Predictions of a model fitted to DFT for known or invented materials (not first-principles results).

Sr3Al3N5 [P-1] | ML-r2SCAN | r2SCAN-calculated ε_inf 4.9
BaAu2SnS4 [C2221], Nd on Sn's site, in the growth that favours it most | ML-r2SCAN+rVV10 with HSE06 band edges (remark: further charges may be stable) | formation energy with the Fermi level at midgap 1.5 eV
B12H16WO7P [P-1] | ML-HSE06 | predicted electronic band gap 3.1 eV
SrHfO3/PbZrxTi1−xO3 (x = 0.25) heterostructure, (001) orientation, at the in-plane lattice constant of Na0.5Ag0.5SbO3 | an ML model of a dielectric-dependent hybrid + spin-orbit coupling (remark: this method failed a lab check) | conduction band step from SrHfO3 to PbZr0.25Ti0.75O3 -2.4 eV
HfO2 with a crystalline TiN overlayer | ML-r2SCAN (remark: a learned potential made the glass; this method failed a lab check) | effective work function (EWF) 3.7 eV
NbCrP [Pnma], Cr and Nb on each other's sites, charge: 0 | ML-r2SCAN | formation energy of a close antisite pair 1.8 eV
SrxPb1−xTiO3 (x = 0.5)/SrxPb1−xZrO3 (x = 0.5) heterostructure, (001) orientation, at the in-plane lattice constant of Sr0.5Ca0.5SnO3 | an ML model of a dielectric-dependent hybrid + spin-orbit coupling (remark: this method failed a lab check) | valence band step from Sr0.5Pb0.5ZrO3 to Sr0.5Pb0.5TiO3 0.0 eV
Al2O3 with a crystalline Mo3Ta overlayer | ML-r2SCAN (remark: a learned potential made the glass) | ideal work of separation with unrelaxed surfaces 2.4 J m-2
trigonal Ba3NiTa2O9(01-12) slab [P-3m1], from the bulk band edges | ML-r2SCAN+U | E_vac − E_VBM 5.7 eV
monoclinic Ho2O2(TeO4) [C2/c], (10-1) slab | ML-r2SCAN | surface formation energy 1.0 J m-2
orthorhombic Sr5Sn2Bi2 [Cmmm] | ML-r2SCAN+rVV10 | modulus of rigidity (G) 19 GPa
monoclinic Zr4Sc2Ir5 [P2_1/m] | ML-r2SCAN | Drude plasma energy ħΩ_p 3.0 eV